Compound; Symmetry; Functional; Result
monoclinic B1 Cu1 S2; C2/c; ML-r²SCAN and r²SCAN+rVV10; electronic part of the relative permittivity (εel) 7.25
TiSn2Se2S2; Pna21; ML-HSE06, on the structure from r²SCAN+rVV10; optical dielectric constant ε∞ calculated with HSE06 12.5